Calculated results with some random noise added

elemental silicon (Si), interstitial titanium diffusion, neutral charge state, unpaired electrons: 2
functional: approximate r2SCAN
barrier to long-range migration in three dimensions: 2.18 eV

aluminium arsenide (AlAs), interstitial tantalum diffusion, 2+ charge state, unpaired electrons: 3
functional: approximate r2SCAN
remark: If the spin changes on the way, to 1 unpaired electrons, the barrier in r2SCAN could be as low as 2.27 eV; If the spin changes on the way, to 1 unpaired electrons, the barrier in HSE06 could be as low as 2.34 eV
barrier to long-range migration in three dimensions: 2.45 eV